Surrogate-model predictions

Task: estimate the ML-predicted r2SCAN+rVV10 result for Cmcm CrB(010) on I41md NbP(001).
Answer: work of separation 4.55 J/m²

Task: estimate the ML-predicted r2SCAN+rVV10 result for P63/mmc MnBi(10-10) on Fd-3m ZrMo2(110).
Answer: work of separation 2.64 J/m²